According to ML-r2SCAN, orthorhombic C₆H₆O₆U [Pnnm] has a mean electron mass of 32 m_e.
According to ML-r2SCAN, Cu2B2Se3S [C2] has a mean electron mass of 0.4 m_e.
At the ML-r2SCAN+U level, monoclinic CaFe₂F₆ [P2₁/c] shows a mean electron mass of 1.0 m_e.
According to ML-r2SCAN, ZnZrNb2O8 [Pmc21] has a mean electron mass of 2.5 m_e.
At the ML-r2SCAN level, monoclinic Ba₄SrTa₃InO₁₄ [C2/c] shows a mean electron mass of 1.5 m_e.
According to ML-r2SCAN, orthorhombic N₂H₉InV₂O₈ [Fdd2] has a mean electron mass of 10 m_e.
At the ML-r2SCAN level, orthorhombic Rb₄Ga₂PbSn [Amm2] shows a mean electron mass of 0.5 m_e.
At the ML-r2SCAN+rVV10 level, orthorhombic bromine (Br) [Cmce] shows a mean electron mass of 1.9 m_e.
According to ML-r2SCAN+U, FrNiInF6 [Imma] has a mean electron mass of 0.5 m_e.
According to ML-r2SCAN+rVV10, monoclinic Tl₂Ag₂UO₄ [C2/m] has a mean electron mass of 1.0 m_e.
According to ML-r2SCAN, orthorhombic Sr₂NbWN₅ [Cmc2₁] has a mean electron mass of 1.4 m_e.
According to ML-r2SCAN+rVV10, triclinic C₂₄H₂₀I₂N₄O₁₀ [P-1] has a mean electron mass of 7 m_e.
At the ML-r2SCAN+rVV10 level, monoclinic Rb₂CeYS₄ [P2/m] shows a mean electron mass of 0.8 m_e.
At the ML-r2SCAN level, Ca4GaTi3Si4O19F [P-1] shows a mean electron mass of 2.5 m_e.
At the ML-r2SCAN+rVV10 level, triclinic C₁₃H₁₅InN₂ [P-1] shows a mean electron mass of 5 m_e.
At the ML-r2SCAN+rVV10 level, Hf2TeO6 [I4/mmm] shows a mean electron mass of 0.5 m_e.